# Neural-network predictions for materials that may not exist (not simulated directly)

- Al0.5625Ga0.4375As0.3125P0.6875/In0.5Al0.5As0.625Sb0.375, strained to Ge (110): ML-HSE06 + SOC (remark: this method failed a lab check) hole barrier from the first layer into the second -1.1 eV
- Al0.4375Ga0.5625As/Al0.5625Ga0.4375As0.625Sb0.375 on InP(001): ML-HSE06 + SOC (remark: this method failed a lab check) hole barrier from the first layer into the second -0.2 eV
- InP/AlAs0.625P0.375, strained to GaAs (001): ML-HSE06 + SOC (remark: this method failed a lab check) hole barrier from the first layer into the second 0.4 eV
- InP/In0.125Ga0.875As0.5625P0.4375, strained to Si (001): ML-HSE06 + SOC (remark: this method failed a lab check) hole barrier from the first layer into the second -0.1 eV
- In0.0625Ga0.9375N/Al0.5Ga0.5N, strained to GaN (10−10): ML-HSE06 + SOC (remark: this method failed a lab check) hole barrier from the first layer into the second 0.3 eV
- In0.1875Al0.8125As0.3125Sb0.6875/In0.25Al0.75As, strained to GaAs (001): ML-HSE06 + SOC (remark: this method failed a lab check) hole barrier from the first layer into the second 0.9 eV
- AlAs0.3125Sb0.6875/AlAs0.0625Sb0.9375 on InAs(110): ML-HSE06 + SOC (remark: this method failed a lab check) hole barrier from the first layer into the second -0.1 eV
- In0.5625Al0.4375As0.4375P0.5625/HgSe, strained to InP (001): ML-HSE06 + SOC (remark: this method failed a lab check) hole barrier from the first layer into the second -0.3 eV